Neither calculated nor measured, every value below is a machine-learned model's estimate of what the named method would find. Some random noise has been added.

Turning to Sc on Ge's site next to interstitial Li in rutile GeO2 (P42/mnm), the surrogate HSE06 binding energy Eb for neutral pair from neutral constituents (positive means attraction) amounts to about 3.61 eV.
The surrogate r²SCAN+rVV10 functional places the relaxed film-substrate work of separation for the gold(111)/rock salt-structured barium oxide (001) junction incorporating boron at 3.8 atoms per nm² (remark: this method failed a lab check: a work of adhesion's change between two substrates) at 2.31 J m-2.
What does surrogate r2SCAN give for the solute segregation energy (energy with the dopant at its preferred interface site less that with it in the semiconductor) of interstitial lithium at the plane of contact between aluminum and germanium(111) (remark: an idealized interface)? -0.5 eV.
The short answer is that the surrogate HSE06 association energy (positive means attraction) for neutral defects for the Pt–N complex (Pt$_{C}$–N$_{i}$) in cubic diamond (C) is about 2.3 eV.
For the dopant segregation energy (best interface site relative to the semiconductor interior, negative if the interface is preferred) for the magnesium-on-Si substitution sitting between the terbium(III) oxide film and the silicon(001) surface (remark: an idealized interface; a learned potential made the glass), the surrogate r2SCAN value is -2.0 eV.
The complex binding energy for neutral defects (positive = bound) that surrogate HSE06 assigns to a vacancy–Ni defect pair (Vac$_{\mathrm{Ge}}$–Ni$_{\mathrm{i}}$) in α-quartz GeO$_2$ (P3$_1$21, trigonal) is about 8.3 eV.
Entry for calcium monosilicide on SiGe(001) with substitutional phosphorus at the interface (remark: an idealized interface): surrogate r2SCAN energy of segregation (dopant at the optimal interface site minus dopant in the semiconductor) = -1.7 eV.
The surrogate HSE06 value of the binding energy (positive if they attract) (between neutral defects) for interstitial O next to interstitial W in zinc-blende CdTe (F-43m) is 4.0 eV.
The interfacial segregation energy that surrogate r2SCAN assigns to one titanium atom in an interstitial position at an interface site in the vanadium/silicon(110) stack (remark: an idealized interface) is -2.09 eV.
What does surrogate r²SCAN+rVV10 give for the relaxed separation work (lower of the values for leaving the impurity on the film or on the substrate) of fluorite-structured nickel disilicide (110) coated with beryllium(0001), with 9.8e14 fluorine atoms per square centimetre at the boundary (remark: this method has passed no lab check, and failed one on pairs that react)? 1.3 J m-2.
